# Values estimated by a neural network for materials that may not exist

Formula & Space group & System & Theory & Remark & Result \\
\hline
Co(HF$_{2}$)$_{3}$ & R$\bar{3}$ & (11$\bar{2}$3) face & ML-r2SCAN+U+rVV10 & - & specific surface energy 0.3 J/m2 \\
K$_{4}$Ni$_{3}$Zn & Pmm2 & - & ML-r²SCAN & - & elastic shear modulus 8 GPa \\
LaPtSn & P2$_{1}$3 & interchange of one Pt atom and one Sn atom, charge: 0 & ML-r²SCAN & - & formation energy of a close antisite pair 2.0 eV \\
non-crystalline In$_{17.3}$Si$_{15.8}$Ga$_{3.7}$O$_{63.2}$ & - & - & ML-r²SCAN & a learned potential made the glass & static dielectric constant 10 \\
Ce$_{2}$Br$_{5}$ & P2$_{1}$/m & - & ML-r2SCAN+U & - & m$_{h}$ 15 mₑ \\
Cu$_{2}$CdSiSe$_{4}$ & I$\bar{4}$2m & vacant Si site (Va$_\text{Si}$) & ML-r2SCAN with HSE06 band edges & further charges may be stable & (+1/0) CTL above the VBM 0.6 eV \\
Bi$_{4}$O$_{4}$Se$_{3}$ & Cm & Ni on the Bi site (Ni$_\text{Bi}$), growth conditions giving the lowest defect formation energy & ML-r2SCAN with HSE06 band edges & further charges may be stable & defect formation energy at mid-gap 1.2 eV \\
Al$_{0.5625}$In$_{0.4375}$As/Ga$_{0.4375}$In$_{0.5625}$As, pseudomorphic on GaSb(110) & - & - & ML-HSE06+SOC & this method failed a lab check & VBM of In$_{0.4375}$Al$_{0.5625}$As relative to In$_{0.5625}$Ga$_{0.4375}$As -0.2 eV \\
W(110) on CaMoO4(001) (scheelite structure) & - & - & ML-r2SCAN+rVV10 with HSE06 band edges & - & n-type Schottky barrier 0.7 eV \\
Al$_{4}$V$_{2}$O$_{11}$ & P321 & - & ML-r²SCAN & without LO-TO splitting & highest optical phonon frequency at Γ 1021 cm⁻¹ \\
ML HfS$_{2}$ in contact with Ti$_{3}$C$_{2}$Cl$_{2}$ & - & - & ML-r2SCAN+rVV10 & - & rigid work of separation 0.2 J/m2 \\
Al$_{35}$N$_{36}$H$_{3}$ & P3m1 & - & ML-r²SCAN & - & m$_{h}$ 2.9 mₑ \\
C8H10Cl2O4Pb2 & P21/c & - & ML-r2SCAN+rVV10 & - & elastic shear modulus 10 GPa \\
W & Im$\bar{3}$m & single copper impurity atom & ML-r²SCAN & - & solution energy relative to the elemental solute 1.6 eV \\
K$_{4}$ThMo$_{4}$O$_{16}$ & C2/c & Th-on-K antisite defect (Th$_\text{K}$) & ML-r2SCAN with HSE06 band edges & further charges may be stable & (+1/0) CTL above the VBM 4.3 eV \\
Ti8Si4Sn3Ge & Pm & Sn and Si on each other's sites, charge: 0 & ML-r²SCAN & - & formation energy of a close antisite pair 0.0 eV \\